According to ML-r²SCAN, Ca3Ru2Al7 in Cmmm has an absorptive part of the interband relative permittivity at 1.25 eV of 22.7.